Calculated results with some random noise added

compound, space group, system, theory, remark, result
zinc-blende BN, -, "migration of the Ti interstitial, charge state +2", approximate DFT-r2SCAN, -, migration barrier (in all three dimensions) 0.92 eV
AlN, -, defect pair of a native N interstitial and a native N interstitial, approximate DFT-HSE06, -, binding energy (positive if they attract) (N_i(-1) + N_i(0) → N_i–N_i(-1)) 0.71 eV
orthorhombic Si2N2O, -, "migration of the Ga interstitial, charge state +1", approximate DFT-r2SCAN, -, migration barrier (along [0 0 1]) 0.65 eV
Ta, Im-3m, "Cu migration by the vacancy mechanism, bcc, on Ta's site, paired with a vacancy of Ta", approximate DFT-r2SCAN, -, migration barrier (in all three dimensions) 1.17 eV
InGaZnO4, P2/m, "defect pair of a Hf-for-In substitution and a Zn vacancy defect, compositionally ordered alloy", approximate DFT-HSE06, the host may rearrange around v_Zn(0), binding energy (positive if they attract) (between neutral defects) 2.9 eV
tetragonal SrTiO3, -, "migration of the Pd interstitial, charge state +2", approximate DFT-HSE06, -, migration barrier (in all three dimensions) 3.01 eV
CdTe, -, defect pair of an I-for-Te substitution and a Cd vacancy defect, approximate DFT-HSE06, -, binding energy (positive if they attract) (Fermi level at the valence band's top) 0.29 eV
monoclinic HfO2, P21/c, S on O's site next to interstitial F, approximate DFT-HSE06, S_O–F_i can rearrange into a lower defect, transition level above valence band (+1/-1) 2.74 eV
alpha-quartz SiO2, P3221, Mg on Si's site next to Sn on Si's site, approximate DFT-HSE06, the host may rearrange around Mg_Si–Sn_Si(0), transition level above valence band (0/-1) 3.5 eV
hexagonal La2O3, P-3m1, Ge on La's site next to Si on La's site, approximate DFT-HSE06, -, binding energy (positive if they attract) (Ge_La(-1) + Si_La(+1) → Ge_La–Si_La(0)) 0.88 eV
zinc-blende Si0.5Ge0.5, F-43m, "defect pair of a P-for-Ge substitution and an interstitial F atom, compositionally ordered alloy", approximate DFT-HSE06, P_Ge–F_i(+2) can rearrange into a lower defect; at or just beyond a band edge in HSE06, transition level above valence band (+2/0) 0 eV
zinc-blende GaP, F-43m, O on P's site next to Si on Ga's site, approximate DFT-HSE06, -, transition level above valence band (+2/0) 0.84 eV
HfSiO4, I41/amd, defect pair of an Y-for-Hf substitution and an Y-for-Hf substitution, approximate DFT-HSE06, -, binding energy (positive if they attract) (between neutral defects) 0.63 eV
corundum Al2O3, -, "migration of the Mn interstitial, charge state +1", approximate DFT-r2SCAN, "At the highest saddle the closed shell isn't the lowest electronic state; If the spin changes on the way, to 4 unpaired electrons, the barrier in r2SCAN could be as low as 2.69 eV; If the spin changes on the way, to 4 unpaired electrons, the barrier in HSE06 could be as low as 2.47 eV; If the spin changes on the way, to 2 unpaired electrons, the barrier in r2SCAN in the smaller cell could be as low as 3.43 eV", migration barrier (within the (0 0 1) plane) 4.05 eV
rhombohedral LaAlO3, -, "migration of the S interstitial, charge state +2", approximate DFT-r2SCAN, -, migration barrier (along [1 2 -1]) 2.04 eV
ordered Hf0.5Zr0.5O2, Pc, "defect pair of an Al-for-Zr substitution and a Ga-for-Hf substitution, compositionally ordered alloy", approximate DFT-HSE06, the host may rearrange around Al_Zr–Ga_Hf(+1); the host may rearrange around Ga_Hf(+1), binding energy (positive if they attract) (Al_Zr(0) + Ga_Hf(+1) → Al_Zr–Ga_Hf(+1)) 1.45 eV
zinc-blende GaAs, F-43m, Ga on As's site next to O on As's site, approximate DFT-HSE06, -, binding energy (positive if they attract) (Ga_As(-1) + O_As(+1) → Ga_As–O_As(0)) 1.36 eV
4H-SiC, -, defect pair of an Al-for-Si substitution and a C vacancy defect, approximate DFT-HSE06, -, binding energy (positive if they attract) (Al_Si(-1) + v_C(-1) → Al_Si–v_C(-2)) 0.36 eV
zinc-blende AlAs, F-43m, Te on As's site next to a vacancy of As, approximate DFT-HSE06, Te_As–v_As can rearrange into a lower defect, transition level above valence band (+2/0) 1.18 eV
ZrO2, P21/c, "Ga migration by the interstitial mechanism, monoclinic, charge +3", approximate DFT-r2SCAN, -, migration barrier (within the (1 0 0) plane) 2.08 eV
GaN, -, defect pair of a B-for-Ga substitution and an interstitial Be atom, approximate DFT-HSE06, -, binding energy (positive if they attract) (B_Ga(0) + Be_i(+2) + 2 e⁻ → B_Ga–Be_i(0)) 1.17 eV
InP, -, indium–phosphorus divacancy, approximate DFT-HSE06, v_In(0) can rearrange into a lower defect; the host may rearrange around v_In(0); v_In can rearrange into a lower defect, binding energy (positive if they attract) (between neutral defects) 3.05 eV
ZnTe, F-43m, N on Te's site next to interstitial H, approximate DFT-HSE06, the host may rearrange around N_Te–H_i(-2), binding energy (positive if they attract) (N_Te(-1) + H_i(-1) → N_Te–H_i(-2)) 0.99 eV
bixbyite In2O3, Ia-3, defect pair of a Mg-for-In substitution and a Zn-for-In substitution, approximate DFT-HSE06, -, transition level above valence band (0/-2) 1.61 eV
MgO, -, defect pair of a B-for-Mg substitution and an O vacancy defect, approximate DFT-HSE06, B_Mg–v_O can rearrange into a lower defect, binding energy (positive if they attract) (B_Mg(+1) + v_O(0) → B_Mg–v_O(+1)) 0.59 eV
rhombohedral LiTaO3, -, "migration of the Zn interstitial, charge state +2", approximate DFT-r2SCAN, -, migration barrier (within the (0 0 1) plane) 1.79 eV
β-Ga2O3, -, "Vac_O-mediated N_O diffusion, charge state -1", approximate DFT-r2SCAN, -, migration barrier (along [0 1 0]) 3.8 eV
BAs, F-43m, "Hf migration by the interstitial mechanism, zinc-blende, charge 0", approximate DFT-r2SCAN, -, migration barrier (in all three dimensions) 2.26 eV
cubic CaF2, -, defect pair of an interstitial H atom and an interstitial H atom, approximate DFT-HSE06, -, binding energy (positive if they attract) (between neutral defects) 4.52 eV
ZnO, -, defect pair of an Al-for-Zn substitution and a F-for-O substitution, approximate DFT-HSE06, -, binding energy (positive if they attract) (between neutral defects) -0.78 eV
diamond-cubic Ge, Fd-3m, Sb on Ge's site next to Sb on Ge's site, approximate DFT-HSE06, -, transition level above valence band (+2/0) 0.08 eV
CuAu-I ordered In0.5Ga0.5As, P-4m2, "defect pair of a Be-for-Ga substitution and a Te-for-As substitution, compositionally ordered alloy", approximate DFT-HSE06, -, binding energy (positive if they attract) (Fermi level at mid-gap) 0.03 eV